Approximate values: calculated results with some random noise added.

The table lists the approximate r2SCAN+rVV10 with HSE06 band edges hole barrier for the P42/n Zr3Ge(110)/F-43m LiZnP(110) contact (remark: this method failed a lab check: a barrier's change between two metals on one substrate) as about 1.3 eV.
The approximate r2SCAN with HSE06 band edges data give the hole barrier for a ScNi contact on c-BN(001) (remark: this method failed its lab check) as about 2.28 eV.
Approximate r2SCAN with HSE06 band edges hole barrier for a Ni3B contact on c-BN(110) (remark: this method failed its lab check): about 2.99 eV.
According to approximate r2SCAN with HSE06 band edges, the hole barrier for a Ni3Ge contact on ZnSe(110) (remark: this method failed its lab check) equals about 2.15 eV.
The approximate r2SCAN+rVV10 with HSE06 band edges data give the hole barrier for P-6m2 WC(11-20) on I4/mcm Ba3SiO5(110) (remark: this method failed a lab check: a barrier's change between two metals on one substrate) as 2.72 eV.
With the approximate r2SCAN with hybrid band edges functional, the hole barrier for the a-Nb2Zr2O9/4H-SiC interface (remark: a learned potential made the glass) works out to 2.63 eV.
Next is a Ga3Cu/a-SiO2 stack (remark: a learned potential made the glass; doubtful), where approximate r2SCAN with HSE06 band edges puts the hole barrier at about 5.57 eV.
Modelling the P42/mnm IrO2(110)/P-4m2 InGaSb2(001) [zincblende (100)] contact (remark: this method failed a lab check: a barrier's change between two metals on one substrate) with approximate r2SCAN+rVV10 with HSE06 band edges, one finds that the hole barrier is -0.30 eV.
With approximate r2SCAN with HSE06 band edges, the hole barrier for a Sb contact on CdSe(0001) (remark: this method failed a lab check: a barrier's change between two contacts on one III–V crystal; this method failed a lab check: a barrier's change between two nitrides or other such compounds on Si or Ge) is 1.8 eV.
